Values estimated by a neural network for materials that may not exist

Within ML-r2SCAN, Ag2 Pt5 Si2 in P4, #75 is found to have an interband part of Im ε(ω) at a photon energy of 0.75 eV of 50.8.
Within ML-r2SCAN, Ge2AuGa4Si3 in Pnnm is found to have an interband part of Im ε(ω) at a photon energy of 0.75 eV of 21.6.
Within ML-r2SCAN, LaFeNiC2 in I-4m2 is found to have an interband part of Im ε(ω) at a photon energy of 0.75 eV of 37.3.
Within ML-r2SCAN, Hf3Zr2Co25Se10 in P4mm is found to have an interband part of Im ε(ω) at a photon energy of 0.75 eV of 25.7.
Al4 Ni4 Sc1 Y1 in P3̄m1, #164 was studied in ML-r2SCAN, where its interband part of Im ε(ω) at a photon energy of 0.75 eV equals 34.6.
Au28 Ba8 Ga7 Ni16 Rh1 Si4 in Pmmm, #47 was studied in ML-r2SCAN, where its interband part of Im ε(ω) at a photon energy of 0.75 eV equals 45.6.
Within ML-r2SCAN, Ag4 Co1 In2 Ni1 Sr2 in Amm2, #38 is found to have an interband part of Im ε(ω) at a photon energy of 0.75 eV of 50.0.
Hf1 Pd5 Sb1 in P4/mmm, #123 was studied in ML-r2SCAN, where its interband part of Im ε(ω) at a photon energy of 0.75 eV equals 27.8.
Sr2BBiSb in Pmmn was studied in ML-r²SCAN+rVV10, where its interband part of Im ε(ω) at a photon energy of 0.75 eV equals 3.03.
Au2 Dy2 Pb1 in P4/mbm, #127 was studied in ML-r2SCAN, where its interband part of Im ε(ω) at a photon energy of 0.75 eV equals 44.4.
Ag1 Ge2 Pd1 Sc4 in R3̄m, #166 was studied in ML-r2SCAN, where its interband part of Im ε(ω) at a photon energy of 0.75 eV equals 32.2.
Al2 Co1 Ir2 Mn1 Zr2 in Pmm2, #25 was studied in ML-r2SCAN, where its interband part of Im ε(ω) at a photon energy of 0.75 eV equals 30.4.
Ge3 La2 Pt4 in Cmce, #64 was studied in ML-r2SCAN, where its interband part of Im ε(ω) at a photon energy of 0.75 eV equals 45.1.
Rh4Pd3 in Cm was studied in ML-r2SCAN, where its interband part of Im ε(ω) at a photon energy of 0.75 eV equals 124.
Within ML-r2SCAN, Zn3Sn2Ge in Cmc21 is found to have an interband part of Im ε(ω) at a photon energy of 0.75 eV of 60.
Within ML-r2SCAN, Ac2 Al3 Cr1 Ge17 in R3̄m, #166 is found to have an interband part of Im ε(ω) at a photon energy of 0.75 eV of 19.2.
Co6 Ge5 in C2/m, #12 was studied in ML-r2SCAN, where its interband part of Im ε(ω) at a photon energy of 0.75 eV equals 38.9.
Within ML-r2SCAN, Al2 Ca1 Ir1 Zn1 in P1̄, #2 is found to have an interband part of Im ε(ω) at a photon energy of 0.75 eV of 42.6.
Within ML-r2SCAN, Cd14 La3 Sn4 Y3 in Pmn2₁, #31 is found to have an interband part of Im ε(ω) at a photon energy of 0.75 eV of 46.0.
Within ML-r2SCAN, WCu3 in P-6m2 is found to have an interband part of Im ε(ω) at a photon energy of 0.75 eV of 51.
Within ML-r2SCAN, Nb2 Ru3 Sc1 in P4/mmm, #123 is found to have an interband part of Im ε(ω) at a photon energy of 0.75 eV of 43.9.
HfRh2 in Cmcm was studied in ML-r2SCAN, where its interband part of Im ε(ω) at a photon energy of 0.75 eV equals 46.0.
Within ML-r2SCAN, Au4 Cu2 La3 in C2/m, #12 is found to have an interband part of Im ε(ω) at a photon energy of 0.75 eV of 49.8.
Au1 B1 Ru1 in P4/nmm, #129 was studied in ML-r²SCAN+rVV10, where its interband part of Im ε(ω) at a photon energy of 0.75 eV equals 40.3.
Within ML-r²SCAN+rVV10, ordered Y₃Zr₂SnSe₂.₅S₁.₅ in P1̄, #2 is found to have an interband part of Im ε(ω) at a photon energy of 0.75 eV of 26.5.
Ti7B3 in P63mc was studied in ML-r2SCAN, where its interband part of Im ε(ω) at a photon energy of 0.75 eV equals 55.
H1 In2 N1 Zr4 in P3̄m1, #164 was studied in ML-r2SCAN, where its interband part of Im ε(ω) at a photon energy of 0.75 eV equals 32.9.
Within ML-r2SCAN, Ta3Bi8 in C2/m is found to have an interband part of Im ε(ω) at a photon energy of 0.75 eV of 34.9.
Within ML-r2SCAN, B3 C7 La4 Nb18 in Pnnm, #58 is found to have an interband part of Im ε(ω) at a photon energy of 0.75 eV of 49.8.
Al3 Ni13 in Amm2, #38 was studied in ML-r2SCAN, where its interband part of Im ε(ω) at a photon energy of 0.75 eV equals 63.
Cu1 Mg1 in P6̄m2, #187 was studied in ML-r2SCAN, where its interband part of Im ε(ω) at a photon energy of 0.75 eV equals 27.6.
In2 Mg1 Rh2 in Imma, #74 was studied in ML-r2SCAN, where its interband part of Im ε(ω) at a photon energy of 0.75 eV equals 29.0.